1. Y2U2Ta7C9 (space group P-1), (-211) surface: ML-r2SCAN work function Φ 3.29 eV
2. Tl3InP8Pd6Pt2 (space group P-4m2), (001) surface: ML-r2SCAN work function Φ 3.79 eV
3. Ag2SeS2 (space group C2/m), (001) surface: ML-r²SCAN+rVV10 work function Φ 5.08 eV
4. Ba8RhO2 (space group C2/m, monoclinic), (11-2) surface plane: ML-r²SCAN+rVV10 work function Φ 2.34 eV